Neural-network predictions (not first-principles results).

Calculations on the point defect Va_S in monoclinic Bi₄GeS₇ [C2/m, no. 12] with ML-DD-RSH-CAM (remark: further charges may be stable) yield a charge-state transition level (0/−1) referenced to the VBM of 1.12 eV.

Calculations on Ga on Ge's site in Ge3N4 [P31c] with ML-r2SCAN with HSE06 band edges (remark: further charges may be stable) yield a charge-state transition level (0/−1) referenced to the VBM of 1.01 eV.